Rough figures, taken from calculations and perturbed at random

We ran approximate HSE06 on the Lu_Hf–Cuᵢ complex in baddeleyite-type HfO₂ and found that its E_b (neutral defects, > 0 is attractive) is 5.46 eV.

When the Sb_Si–Fᵢ complex in diamond cubic Si [Fd3̄m, No. 227] is calculated with approximate HSE06, the E_b (Sb_Si• + Fᵢ• -> (Sb_Si–Fᵢ)••, > 0 is attractive) is -0.6 eV.

We ran approximate HSE06 on the Ge_Zr–La_Zr complex in m-ZrO₂ (remark: the host may rearrange around Ge_Zr–La_Zr(+1)) and found that its E_b (Ge_Zr• + La_Zr× -> (Ge_Zr–La_Zr)•, > 0 is attractive) is 0.38 eV.

When the Va_O–Va_O complex in ordered Hf₀.₅Zr₀.₅O₂ [Pc, No. 7] (an ordered alloy) is calculated with approximate HSE06, the E_b (Va_O× + Va_O• -> (Va_O–Va_O)•, > 0 is attractive) is 0 eV.

We ran approximate HSE06 on the As_Si–C_Si complex in alpha-quartz SiO₂ and found that its E_b (neutral defects, > 0 is attractive) is 1 eV.

When the Al_B–Va_N complex in h-BN [P6₃/mmc, No. 194] is calculated with approximate HSE06, the E_b (Al_B× + Va_N• -> (Al_B–Va_N)•, > 0 is attractive) is 2.26 eV.